Learned estimates of DFT results for known or invented materials (not calculations)

Q: What does ML-r2SCAN give for SrCuPtGa₂ (Pmma)?
A: The imaginary part of the interband dielectric function at 0.5 eV is 65.